# Approximate values from a learned model for real and hypothetical materials (not calculations)

With ML-r²SCAN, we obtain for Pt5Si3 (space group I4cm) a plasma frequency of 3.67 eV.

With ML-r²SCAN, we obtain for a neutral O vacancy defect (v_{O}) in CdCa4O5 (space group Cc, no. 9) (O-rich) a formation energy of 4.84 eV.